{"formula": "melt-quenched amorphous Al0.59Si0.27B0.14O1.635", "xc": "ML-r²SCAN+rVV10", "remark": "a learned potential made the glass", "formation energy E_f [eV atom⁻¹]": -3.02}
{"formula": "KVAs4WO15", "sg": "P21, #4", "xc": "ML-r²SCAN+U", "remark": "without LO-TO splitting", "highest-frequency Γ mode without LO–TO splitting [cm⁻¹]": 1039}